1. La3Al5O12 in Ia-3d, (110) surface: ML-r²SCAN IP 5.95 eV
2. Bi<sub>6</sub>TeO<sub>12</sub>(40-1) in C2/m, no. 12: ML-r2SCAN+U IP 5.49 eV
3. Li<sub>4</sub>BrClO(10-14) in R-3m, no. 166: ML-r2SCAN+rVV10 IP 5.63 eV
4. OsBa<sub>3</sub>O<sub>6</sub>(111) in P2<sub>1</sub>/c, no. 14: ML-r2SCAN+rVV10 IP 3.68 eV
5. Ti<sub>2</sub>HgCaO<sub>6</sub>(100) in Pmc2<sub>1</sub>, no. 26: ML-r²SCAN IP 6.15 eV
6. GaFeCuO<sub>4</sub>(013) in Imma, no. 74: ML-r2SCAN+U IP 5.81 eV
7. GaCuBPO<sub>6</sub>(010) in Cc, no. 9: ML-r²SCAN IP 5.43 eV
8. Zr<sub>2</sub>Gd<sub>2</sub>Sr<sub>2</sub>O<sub>11</sub>(001) in I4/m, no. 87: ML-r²SCAN IP 5.20 eV